Estimated by a model fitted to DFT

Within estimated r²SCAN+rVV10, TiB2(0001) on top of Cu(100) is found to have a work of separation of 4.6 J/m2.

IrF3(01-12) on top of AlGaN2(010) [wurtzite (10-10)] was studied in estimated r²SCAN+rVV10, where its work of separation equals 1.6 J/m2.